Predictions of a model fitted to DFT for real and hypothetical materials (not calculations)

Q: What does ML-r2SCAN+rVV10 give for Pt₅Au₄ (P3̄m1)?
A: The reflectivity at 550 nm is 66.6 %.

Q: What does ML-r2SCAN give for Ba₃RhAu (P2₁/m)?
A: The reflectivity at 550 nm is 44.7 %.

Q: What does ML-r2SCAN give for CaPd2AlFe2 (P-3m1)?
A: The reflectivity at 550 nm is 57.3 %.

Q: What does ML-r2SCAN give for LaCaIn₄ (Imm2)?
A: The reflectivity at 550 nm is 58.9 %.